# Estimates from a network trained on simulations for possibly hypothetical materials

When InMg3Sr in P63mc is calculated with ML-DFT (r2SCAN), the predicted energy gap is 0.00 eV.
We ran ML-r2SCAN and r2SCAN+rVV10 on TaBiF8 in P21/m and found that its electronic dielectric constant is 2.68.
We ran ML-HSE06 + spin-orbit coupling on the ZnSTe (93.75% Te)/InAlAs (56.25% In) interface grown on InAs(001) (remark: this method failed a lab check) and found that its conduction band offset (In0.5625Al0.4375As relative to ZnS0.0625Te0.9375) is -0.91 eV.
We ran ML-r2SCAN with HSE06 band edges on Zr2Rh on diamond(001) (remark: this method failed a lab check) and found that its n-type Schottky barrier height is 4.07 eV.
We ran ML-DFT (r2SCAN) on CuPdDy in I4mm and found that its Drude plasma energy ħΩ_p is 4.82 eV.
When amorphous zirconium titanium oxynitride (Ti/(Zr+Ti) = 0.34, N/(N+O) = 0.2) is calculated with ML-DFT (r2SCAN) (remark: a learned potential made the glass), the static relative permittivity is 28.4.
When Al0.3125Ga0.6875As/In0.25Ga0.75As0.5625P0.4375 on GaAs(001) is calculated with ML-HSE06 + spin-orbit coupling (remark: this method failed a lab check), the valence band offset (Al0.3125Ga0.6875As relative to In0.25Ga0.75As0.5625P0.4375) is -0.02 eV.
When the In0.3125Ga0.6875As0.75P0.25/Al0.375Ga0.625As0.875P0.125 interface grown on InAs0.875P0.125(001) is calculated with ML-HSE06 + spin-orbit coupling (remark: this method failed a lab check), the valence band offset (In0.3125Ga0.6875As0.75P0.25 relative to Al0.375Ga0.625As0.875P0.125) is 0.08 eV.
We ran ML-HSE06 + spin-orbit coupling on InP/Al0.125Ga0.875As0.4375Sb0.5625 on InAs0.75P0.25(001) (remark: this method failed a lab check) and found that its conduction band offset (Al0.125Ga0.875As0.4375Sb0.5625 relative to InP) is 0.18 eV.
When Zn4Sc10Mg6Te25 in P212121 is calculated with ML-r2SCAN and r2SCAN+rVV10, the electronic dielectric constant is 8.8.
When the CoNiMo(10-10) surface in P-62m is calculated with ML-DFT (r2SCAN), the work function is 4.67 eV.
We ran ML-DFT (r2SCAN) on dilute-limit Au incorporation in Pt (platinum) and found that its enthalpy of dissolution of the solute from its elemental form is 0.22 eV.
We ran ML-hybrid DFT (HSE06) on Te on As's site in Sr2MgAs2 in Cmc21 (remark: further charges may be stable) and found that its donor level (+/0) above Ev is 1.82 eV.
When Ti2LiN3 in Immm is calculated with ML-r2SCAN, quasi-harmonic to first order, the mean linear thermal expansion coefficient at 300 K from r2SCAN is 13.8 ×10⁻⁶ K⁻¹.
When Ga(010) on BeAl2O4(101) (olivine structure) is calculated with ML-r2SCAN+rVV10 with HSE06 band edges, the n-type Schottky barrier height is 4.23 eV.
When Pd(001) on OsB2(110) (ruthenium diboride structure) is calculated with ML-r2SCAN+rVV10 (remark: this method failed a lab check), the work of separation is 4.15 J/m^2.